Machine-learning estimates for materials that may not exist:

[ML-r2SCAN meta-GGA] tau-boride Ni21Ta2B6: plasma frequency = 2.70 eV
[ML-r2SCAN meta-GGA] InMg4Au3Sr2 [P-4m2]: plasma frequency = 4.72 eV
[ML-r2SCAN meta-GGA] Ga2Pt4Ca [P4_2/mnm]: plasma frequency = 4.44 eV
[ML-r2SCAN meta-GGA] La5PdSi4 [P4/mmm]: plasma frequency = 2.56 eV
[ML-r2SCAN meta-GGA] TeBa2Ni2 [C2/c]: plasma frequency = 1.29 eV
[ML-r2SCAN meta-GGA] ZnCoTi4 [P4/mcc]: plasma frequency = 2.20 eV
[ML-r2SCAN meta-GGA] Pb3CoFe3YPr5 [P-3m1]: plasma frequency = 1.97 eV
[ML-r2SCAN meta-GGA] TiMn2Pt3 [Cmmm]: plasma frequency = 3.20 eV
[ML-r²SCAN+D4, from the Fermi surface] ZrErGe [P4/nmm]: mean plasma frequency = 3.13 eV
[ML-r2SCAN meta-GGA] La7Rh4Ru [Cm]: plasma frequency = 2.60 eV
[ML-r2SCAN meta-GGA] InCu3 [C2/m]: plasma frequency = 8.26 eV
[ML-r2SCAN meta-GGA] Sr5YIn6 [Cmmm]: plasma frequency = 4.20 eV